Estimated by a model fitted to DFT

Pm-3m ScPd3(100) on I-42d CuInSe2(101) was studied in ML-r2SCAN+rVV10 (remark: this method failed a lab check: work of separation), where its ideal work of separation equals 2.08 J/m^2.
Fm-3m Th(100) on Pbca HfO2(010) was studied in ML-r2SCAN+rVV10 (remark: this method failed a lab check: work of separation), where its ideal work of separation equals 2.59 J/m^2.
Within ML-r2SCAN+rVV10, YSi$_2$ (10-10) (P6/mmm)/ThNi$_2$ (0001) (P6/mmm) is found to have an ideal work of separation of 4.23 J/m^2.
Within ML-r2SCAN+rVV10, Pd (111) (Fm-3m)/Co$_2$Si (100) (Pnma) is found to have an ideal work of separation of 4.2 J/m^2.
Within ML-r2SCAN+rVV10, Ge$_2$As$_2$Te$_5$ (0001) (P-3m1)/MgPSe$_3$ (0001) (R-3) is found to have an ideal work of separation of 0.22 J/m^2.
Within ML-r2SCAN+rVV10, Pbcn V2C(110) on P21/m ZrTe3(001) is found to have an ideal work of separation of 2.68 J/m^2.
HfMo$_2$ (110) (Fd-3m)/Ti$_9$Se$_2$ (010) (Pbam) was studied in ML-r2SCAN+rVV10, where its ideal work of separation equals 3.42 J/m^2.
Within ML-r2SCAN+rVV10, NbN (100) (Fm-3m)/Ti$_5$Si$_4$ (001) (P4$_1$2$_1$2) is found to have an ideal work of separation of 2.55 J/m^2.
Within ML-r2SCAN+rVV10, WSi$_2$ (110) (I4/mmm)/Ti$_2$GaN (0001) (P6$_3$/mmc) is found to have an ideal work of separation of 5.17 J/m^2.
Within ML-r2SCAN+rVV10, Rh (100) (Fm-3m)/Lu$_2$O$_3$ (100) (Ia-3) (remark: this method failed a lab check: work of separation) is found to have an ideal work of separation of 1.59 J/m^2.
Rh$_2$P (100) (Fm-3m)/MoS$_2$ (0001) (R3m) was studied in ML-r2SCAN+rVV10 (remark: this method failed a lab check: work of separation), where its ideal work of separation equals 2.05 J/m^2.
TaMoN (001) (P4/nmm)/RbCl (100) (Fm-3m) was studied in ML-r2SCAN+rVV10 (remark: this method failed a lab check: work of separation), where its ideal work of separation equals 0.44 J/m^2.